Within ML-r2SCAN+rVV10 with HSE06 band edges, Pb-site Bi (BiPb) in lead(II) selenide (PbSe) (Fm-3m) (remark: further charges may be stable) is found to have a (+/0) thermodynamic transition level above the valence band edge of 0.72 eV. SrCd3Sn4O11 (C2) was studied in ML-DFT-r2SCAN, where its optical permittivity ε_opt equals 5.33. A neutral Si vacancy (VSi) in Mg5Si2N6 (C2/m) (Si-rich) was studied in ML-DFT-r2SCAN, where its E_f equals 8.06 eV. amorphous As93Mg7 oxide was studied in ML-DFT-r2SCAN (remark: a learned potential made the glass), where its predicted band gap including tail states equals 3.16 eV. the AlGaN2(0001)/ScSn2 interface was studied in ML-r2SCAN with HSE06 band edges (remark: this method failed a lab check), where its φBn equals 1.77 eV. Si-site Mn (MnSi) in CdZnSi2P4 (I-4) was studied in an ML model of the study of a defect (r2SCAN, against HSE06's band edges) (remark: further charges may be stable), where its defect formation energy E_f (EF at midgap, most favorable chemical potentials) equals 1.11 eV. Ti2MnWO8 (R-3) was studied in ML-r2SCAN+U and HSE06, where its optical permittivity ε_opt equals 5.42. BaAl2O4 (C2) was studied in ML-r2SCAN+rVV10, where its total (electronic + ionic) dielectric constant equals 10.6. Ba(BrO3)2·H2O (C2/c) was studied in ML-DFT-r2SCAN, where its ion-clamped dielectric constant (r²SCAN) equals 2.90. Within ML-DFT-r2SCAN, a film of Re3Ir on Al2O3 (remark: a learned potential made the glass; this method failed a lab check) is found to have an effective metal work function of 4.50 eV. Within ML-DFT-r2SCAN, a (010)-oriented NiCrSbO6 surface (Pbcn) (from the bulk band edges) is found to have an ionization potential of 6.94 eV. Within ML-DFT-r2SCAN, La2Al2Si (Cmcm) is found to have a rigidity modulus of 45.7 GPa. Within ML-r2SCAN+rVV10, TlHgInI2 (P2_1/m) is found to have a bulk modulus B of 16.8 GPa. Ac4AsSe3 (Cmmm) was studied in ML-DFT-r2SCAN, where its bulk modulus B equals 67 GPa. Within ML-DFT-HSE06, Ca-site Mn (MnCa) in calcium carbodiimide (CaCN2) (R-3m) (remark: further charges may be stable) is found to have a (+/0) thermodynamic transition level above the valence band edge of 0.79 eV. Within ML-HSE06 + spin-orbit coupling, an AlP/InSb heterostructure on a (001) ZnS0.9375Se0.0625 substrate (remark: this method failed a lab check) is found to have a valence band offset (AlP relative to InSb) of -2.49 eV. Within ML-DFT-r2SCAN, a (100)-oriented Ca2AgAl7 surface (P4mm) is found to have an electron work function of 3.91 eV. Within ML-r2SCAN+rVV10, Ca2Pd4InBi3 (P-4m2) is found to have an enthalpy of formation of -0.59 eV per atom. Within ML-r2SCAN with HSE06 band edges, a Cl-on-Sn antisite defect (ClSn) in Ca2Sn2O5Cl2 (I4/mmm) (in the growth that favours it most) (remark: further charges may be stable) is found to have a formation energy (EF = Eg/2) of 5.24 eV. An As vacancy (VAs) in Rb2AsTe2 (C2/m) was studied in ML-DFT-HSE06 (remark: further charges may be stable), where its (0/−) thermodynamic transition level above the valence band edge equals 0.79 eV. Within ML-r2SCANh, LiPaSnS4 (Imma) (remark: without LO-TO splitting) is found to have a highest phonon wavenumber at q = 0 (without LO–TO splitting) of 354 cm^-1. Within ML-r2SCAN, quasi-harmonic to first order, ordered LaSb0.25P0.75 (Pmmm) is found to have an average linear CTE at room temperature (r2SCAN) of 9.8 ×10⁻⁶ K⁻¹. Ga-site Rh (RhGa) in gallium(III) nitride (GaN) (P6_3mc) (in the growth that favours it most) was studied in ML-r2SCAN with HSE06 band edges (remark: further charges may be stable), where its formation energy (EF = Eg/2) equals 5.68 eV. Within ML-r2SCAN with HSE06's shift, glassy Sn53Te30S17 (at.%) (remark: a learned potential made the glass; this method failed a lab check) is found to have a predicted optical band gap Eg from the Tauc plot of 0.43 eV.